Estimates, from a fitted model

Columns: ML-estimated fundamental band gap [eV]; ML-estimated modulus of compression [GPa]; ML-estimated static dielectric constant
cubic Cu1.92O0.96N0.114S0.006 (Pn-3m) 2.44 103 7.4
hexagonal Ag1 Au1 O2 (P6_3/mmc) 1.50 83 10.2
C1 O3 Pr1 4.97 95 11.7
HfS0.54Se1.46 1.33 36.8 28.6
Ba2 O3 Se1 2.96 60 12.6
Sr0.98Eu0.02Al2O4 6.54 92 9.8
Sc2Te0.3W2.7O12 (Pbcn) 4.13 35.9 8.5
AgCdInSe3 (F-43m) 1.50 48.0 10.3
Ba1 Li6 O9 P2 7.32 70 7.9
Ba0.1Sr0.9SiO3 6.80 90 8.7
cubic O4 Rh2 Sr1 (Fd-3m) 1.69 168 11.2
Sb2S0.2Se2.8 1.16 29.4 83
Cs1 O6 Sb1 Te2 3.58 35.4 14.5
Cd3 Cs2 S4 3.18 26.7 10.4
Y0.95V0.05Cl3 3.62 18.7 6.0
YbS0.5Se0.5 1.23 64 12.4
La0.5Bi1.5S3 0.95 49.1 58
As2 In2 Mn1 O1 S6 2.23 30.9 12.5
CaCu(OH)4·H2O 3.40 50.0 7.9
P1 Sb1 0.82 42.0 34.1
Eu3 Hg1 P2 S6 Te1 1.97 41.9 12.3
CeTe0.08V1.92BiO8 1.76 98 24.3
Cd4As1.84P0.16Br3 1.89 33.5 12.5
monoclinic Ba1 F1 Se1 (C2/m) 2.10 42.9 9.8